Predictions of a model fitted to DFT for possibly hypothetical materials:

- KSb (P21/c), C_Sb: ML-r²SCAN+rVV10 with HSE06 band edges (remark: further charges may be stable) transition level below conduction band (+1/0) 0.82 eV
- InAlTe3 (Cc), Sc_Al: ML-r²SCAN+rVV10 with HSE06 band edges (remark: further charges may be stable) transition level below conduction band (+1/0) 1.70 eV
- YTi3N5 (P212121), Ti_i: ML-DD-RSH-CAM (remark: further charges may be stable) transition level below conduction band (+1/0) 0.00 eV
- NaTbP2S6 (P-1), F_S: ML-hybrid DFT (HSE06) (remark: further charges may be stable; 4f levels left out) transition level below conduction band (+1/0) 1.77 eV
- Na2MgSi (P-43m), Mg_Na: ML-hybrid DFT (HSE06) (remark: further charges may be stable) transition level below conduction band (+1/0) 0.03 eV
- MgZn2Se3 (Imm2), Fe_Mg: ML-r²SCAN+rVV10 with HSE06 band edges (remark: further charges may be stable) transition level below conduction band (+1/0) 2.08 eV
- Mg2SnGeP4 (I-4), Ni_Sn: ML-r²SCAN with HSE06 band edges (remark: further charges may be stable) transition level below conduction band (+1/0) 1.92 eV
- 1:2 ordered perovskite Ba3MgTa2O9, C_O: ML-DD-RSH-CAM (remark: further charges may be stable) transition level below conduction band (+1/0) 2.64 eV